Surrogate-model predictions

| crystal | space group | case | method | result |
|---|---|---|---|---|
| Sc2O3 | Ia-3 | W_int^+1, bixbyite | ML-predicted r2SCAN | hopping barrier for long-range diffusion 2.03 eV |
| hcp Ru | - | Cu(Ru) diffusing via V(Ru) | ML-estimated r2SCAN | migration barrier 2.08 eV |